C32H30In2 (C2); ML-r²SCAN+rVV10 shifted to the HSE06 gap; real part of the complex refractive index at 589 nm: 1.89
Ra3ZnTa2O9 (P-3m1); ML-r²SCAN shifted to the HSE06 gap; real part of the complex refractive index at 589 nm: 2.13
FeCo11O16 (P2/m); ML-r²SCAN+U shifted to the HSE06 gap; real part of the complex refractive index at 589 nm: 2.65
AgBi2SbO6 (R3); ML-r²SCAN shifted to the HSE06 gap; real part of the complex refractive index at 589 nm: 2.35
Na3CuGe4 (Pmmn); ML-r²SCAN shifted to the HSE06 gap; real part of the complex refractive index at 589 nm: 4.00
Ca2LaTaO6 (Pc); ML-r²SCAN shifted to the HSE06 gap; real part of the complex refractive index at 589 nm: 2.01
AcSc11Al12N24 (Pm); ML-r²SCAN shifted to the HSE06 gap; real part of the complex refractive index at 589 nm: 2.36
Fr8Tl4Co3HgBr24 (Immm); ML-r²SCAN+U shifted to the HSE06 gap; real part of the complex refractive index at 589 nm: 1.86
Sn2O3Se (C2); an ML model of an independent-particle absorption spectrum (r²SCAN, shifted to HSE06's gap); real part of the complex refractive index at 589 nm: 2.34
Zn2FeH2C6Br2F2 (P2_1); ML-r²SCAN+rVV10 shifted to the HSE06 gap; real part of the complex refractive index at 589 nm: 1.93
AgSnF4 (I4/mcm); ML-r²SCAN shifted to the HSE06 gap; real part of the complex refractive index at 589 nm: 1.85
Cd4Se3S (Pmn2_1); ML-r²SCAN+rVV10 shifted to the HSE06 gap; real part of the complex refractive index at 589 nm: 2.65
Sr3MgMn3TiO12 (Pma2); ML-r²SCAN+U shifted to the HSE06 gap; real part of the complex refractive index at 589 nm: 2.73
CsRb2YBr6 (P2/c); ML-r²SCAN+rVV10 shifted to the HSE06 gap; real part of the complex refractive index at 589 nm: 1.71
Si2Sb2H7 (P-1); ML-r²SCAN shifted to the HSE06 gap; real part of the complex refractive index at 589 nm: 2.61
Ta2Ge2S7O (P21); ML-r²SCAN+rVV10 shifted to the HSE06 gap; real part of the complex refractive index at 589 nm: 2.94
Co2As3Te3 (R-3); ML-r²SCAN shifted to the HSE06 gap; real part of the complex refractive index at 589 nm: 5.57
LaGePoO6 (C2); ML-r²SCAN+U shifted to the HSE06 gap; real part of the complex refractive index at 589 nm: 2.25
Ca2BiLuO6 (C2/m); ML-r²SCAN+U shifted to the HSE06 gap; real part of the complex refractive index at 589 nm: 2.06
InAsO3 (Pnma); ML-r²SCAN+rVV10 shifted to the HSE06 gap; real part of the complex refractive index at 589 nm: 2.19
Fr2KFeF6 (Fm-3m); ML-r²SCAN+U shifted to the HSE06 gap; real part of the complex refractive index at 589 nm: 1.56
TaNb3Mo4O22 (C2/m); ML-r²SCAN+rVV10 shifted to the HSE06 gap; real part of the complex refractive index at 589 nm: 2.28
AgBr4 (P1); ML-r²SCAN+rVV10 shifted to the HSE06 gap; real part of the complex refractive index at 589 nm: 2.80
SrW2O6 (C2/m); ML-r²SCAN+U shifted to the HSE06 gap; real part of the complex refractive index at 589 nm: 2.34
Zn5H9NO2 (P212121); ML-r²SCAN+rVV10 shifted to the HSE06 gap; real part of the complex refractive index at 589 nm: 1.83
C20H16Cl2 (P-1); ML-r²SCAN+rVV10 shifted to the HSE06 gap; real part of the complex refractive index at 589 nm: 1.95
K2BaNi(NO2)6 (Fm-3); ML-r²SCAN+U shifted to the HSE06 gap; real part of the complex refractive index at 589 nm: 1.74
BiBa2SbO6 (R3); ML-r²SCAN shifted to the HSE06 gap; real part of the complex refractive index at 589 nm: 2.25
Rb2Sr2TeO6 (C2/m); ML-r²SCAN shifted to the HSE06 gap; real part of the complex refractive index at 589 nm: 1.74
AgTaP2Se6 (P1); ML-r²SCAN+rVV10 shifted to the HSE06 gap; real part of the complex refractive index at 589 nm: 3.57
TlReO4 (P21/c); ML-r²SCAN shifted to the HSE06 gap; real part of the complex refractive index at 589 nm: 2.12
K2HFeF6 (R-3m); ML-r²SCAN+U shifted to the HSE06 gap; real part of the complex refractive index at 589 nm: 1.45